Estimated by a model fitted to DFT

{"formula": "anatase TiO2", "case": "Ba replacing a Ti atom next to La at a Ti site", "xc": "estimated HSE06", "complex binding energy, Ba_Ti(-2) + La_Ti(-1) → Ba_Ti–La_Ti(-3) [eV]": 0.01}
{"formula": "monoclinic HfO2", "case": "Ca_Hf-Se_O complex", "xc": "ML-estimated HSE06", "binding energy of the pair in charge state +6 [eV]": 2.15}